{"compound": "Mg8NiAu2", "space_group": "C2/m", "method": "ML-r2SCAN meta-GGA", "volume-normalised absorption cross-section of a small spherical particle in water over 400–700 nm [μm²/μm³]": 13.1}
{"compound": "Ca₂Cu₂FeO₆ (calcium copper iron oxide)", "space_group": "C2/m", "method": "ML-r²SCAN+U", "spin polarization of the density of states at the Fermi level [%]": 100}